# Values estimated by a neural network

compound & space group & method & incompressibility [GPa] \\
\hline
CsLiPtCl6 & No. 149 & ML-r2SCAN+rVV10 & 17 \\
ZnCu4Hg3Se8 & No. 59 & ML-r2SCAN+rVV10 & 61 \\
TaFe2Sb & No. 225 & ML-DFT-PBEsol & 228 \\
CoPd3Ge & No. 13 & ML-DFT-r2SCAN & 167 \\
Nb3Co2Rh9Au4 & Amm2 & ML-DFT-r2SCAN & 220 \\
Ba10Na2Mg7In7Pd & P4/mmm & ML-DFT-r2SCAN & 22 \\
Cs2AlTc(CN)6 & No. 225 & ML-r2SCAN+rVV10 & 86 \\
Ba2GaSe5 & No. 8 & ML-r2SCAN+rVV10 & 32 \\
Ca3Si14Ni2Pt7 & No. 6 & ML-DFT-r2SCAN & 140 \\
RhSbSeO2F6 & Cmcm & ML-DFT-r2SCAN & 26 \\
Ca3HfHg8 & No. 125 & ML-DFT-r2SCAN & 53 \\
Ba3Pt4Al2 & No. 164 & ML-DFT-r2SCAN & 52 \\
Mn2VSbO6 & No. 1 & ML-r2SCAN+U & 162 \\
AgNbO3 & No. 161 & ML-DFT-r2SCAN & 137 \\
SnMgGa4S8 & No. 11 & ML-r2SCAN+rVV10 & 35 \\
ZrPt6Ga & No. 123 & ML-DFT-r2SCAN & 237 \\